# Values estimated by a neural network for materials that may not exist (not first-principles results)

orthorhombic Nb3B4 (001)/monoclinic In2Ge2O7 (010) interface, lattice match 2 by ML-r2SCAN+rVV10 with HSE06 band edges (remark: this method failed a lab check) => n-type SBH -0.01 eV